Machine-learning estimates, not calculations

SiGe, ordered as zinc blende (the real alloy is random), single P atom replacing Ge directly beside Ag on the Si sublattice by surrogate HSE06 → binding energy (attraction positive) for Ag_Si(-2) + P_Ge(+1) → Ag_Si–P_Ge(-1) 1.29 eV
InGaZnO4 (space group P2/m), Zr on the Ga site beside Sn in place of one Zn atom, an ordered alloy by ML-HSE06 → binding energy (positive if they attract) (Fermi level at the valence band's top) -0.53 eV